Properties predicted by machine learning for possibly hypothetical materials (not first-principles results):

Formula, Space group, Case, Theory, Remark, Result
"InxGa1−xAs (x = 0.4375)/HgxMg1−xSe (x = 0.125), strained to AlP0.625Sb0.375 (001)", -, -, ML-HSE06 with spin–orbit coupling, this method failed a lab check, valence band offset of In0.4375Ga0.5625As with respect to Hg0.125Mg0.875Se 1.4 eV
cubic ruthenium aluminide (111)/orthorhombic LaOS (110) interface, -, -, ML-r2SCAN+rVV10, this method failed a lab check, interface separation energy 2.2 J m-2
gallium (010)/Mo-terminated CuAl2-structured dimolybdenum boride (001) interface, -, -, ML-r2SCAN+rVV10, this method failed a lab check, work of interfacial separation per unit area 3.6 J m-2
AlMn5B2, "P3, trigonal", "boron–aluminum anti-site defect pair, charge: 0", ML-DFT (r2SCAN), -, energy required to interchange two atoms on nearby lattice sites 2.1 eV
Mg2LiGe4N7, "P2_1, monoclinic", -, ML-hybrid DFT (HSE06), -, predicted E_gap 4.0 eV
copper (111)/titanium dioxide (101) (anatase type) interface, -, -, ML-r2SCAN+rVV10 with HSE06 band edges, -, Schottky barrier height for electrons 0.1 eV
FeAgP2O7, "P2_1/c, monoclinic", -, ML-hybrid DFT (HSE06), -, high-frequency relative permittivity 3.3
NiSb2 on 3C-SiC(110), -, -, ML-r2SCAN with HSE06 band edges, this method failed a lab check, Schottky barrier height for electrons 0.6 eV
"β-(AlxGa1−x)2O3 (x = 0.125)/β-Al0.75In0.5Ga0.75O3, strained to β-AlGaO3 (010)", -, -, an ML model of a dielectric-dependent hybrid with spin–orbit coupling, this method failed a lab check, valence band offset of β-Al0.25Ga1.75O3 with respect to β-Al0.75In0.5Ga0.75O3 -0.1 eV
LuSr2TlO5, "Cmc2_1, orthorhombic", -, ML-r2SCAN+U, -, effective mass of a hole (m*h) 3.2 m0
Cr5TlS8 (111) surface, "Ia-3, cubic", from the bulk band edges, ML-r2SCAN+rVV10, -, IP 5.3 eV
B2 InYb, -, "indium–ytterbium anti-site defect pair, charge: 0", ML-DFT (r2SCAN), -, energy required to interchange two atoms on nearby lattice sites 2.2 eV
tetragonal barium tungstate (001)/h-YInO3 (10-10) heterointerface, -, -, ML-r2SCAN+rVV10 with HSE06 band edges, -, valence band offset of BaWO4 with respect to YInO3 -1.1 eV
CrAlSr2CsICl5, "P1, triclinic", -, ML-hybrid DFT (HSE06), -, predicted E_gap 1.8 eV
amorphous Cu60Zr40, -, -, ML-DFT (r2SCAN), a learned potential made the glass, density (d) 7.7 g/cm^3
LuOHS, "P2_1/m, monoclinic", -, ML-TASK, -, predicted E_gap 4.0 eV